Output of a DFT surrogate for known or invented materials (not calculations)

Compound; Theory; Areal energy density of the interface [J/m²]
Pd3B contact to AlSb(110); ML-DFT (r2SCAN); -0.30
Ho on AlGaN2(10-10); ML-DFT (r2SCAN); -2.38
Mo3Ga contact to H-terminated diamond(111); ML-DFT (r2SCAN); 1.38
ZrGe contact to Ge(110); ML-DFT (r2SCAN); 1.04
ScNi2 contact to 3C-SiC(110); ML-DFT (r2SCAN); 1.62
ZrNi3 contact to Si(100), with segregated Sr; ML-DFT (r2SCAN); 0.17
ScPd3 contact to O-terminated diamond(111); ML-DFT (r2SCAN); -3.83
VSi2 contact to AlGaN2(10-10); ML-DFT (r2SCAN); 2.07
Hf3Si2 contact to SiGe(100); ML-DFT (r2SCAN); 1.02
Zr2Pd contact to β-Ga2O3(001); ML-DFT (r2SCAN); -3.42
ScSb on Ge(001); ML-DFT (r2SCAN); 0.61
Ni3Sn4 contact to Si(111), with segregated P; ML-DFT (r2SCAN); 0.51
ZrGe2 contact to O-terminated diamond(100); ML-DFT (r2SCAN); -4.40
WSi2 contact to CdS(0001); ML-DFT (r2SCAN); 1.73
EuSi2 on O-terminated diamond(111); ML-DFT (r2SCAN); -6.14
YIr2 contact to ZnS(110); ML-DFT (r2SCAN); 0.02
La2Sb contact to GaSb(100); ML-DFT (r2SCAN); -1.00
TiCu2Al contact to GaN(000-1); ML-DFT (r2SCAN); 0.63
Sc5Si3 contact to Si(111), with segregated C; ML-DFT (r2SCAN); 0.60
Pd2B on O-terminated diamond(111); ML-DFT (r2SCAN); -3.26
LaIr5 contact to SiGe(110); ML-DFT (r2SCAN); -1.29
Nb3Pt contact to SiGe(110); ML-DFT (r2SCAN); 0.48
RhTe2 contact to Si(111), with segregated S; ML-DFT (r2SCAN); 0.08
ZrGa2 on AlP(001); ML-DFT (r2SCAN); 0.82
Hf contact to Ge(110); ML-DFT (r2SCAN); -0.90
Cr contact to InP(110); ML-DFT (r2SCAN); 1.16
TaIr contact to AlSb(001); ML-DFT (r2SCAN); 0.86
PdGa contact to CdSe(000-1); ML-DFT (r2SCAN); 0.87
NbRh3 contact to α-Ga2O3(0001); ML-DFT (r2SCAN); 1.64
VRh3 contact to InP(100); ML-DFT (r2SCAN); -0.04
Mg2Au on β-Ga2O3(-201); ML-DFT (r2SCAN); -3.24
LaSi2 on InP(001); ML-DFT (r2SCAN); -0.35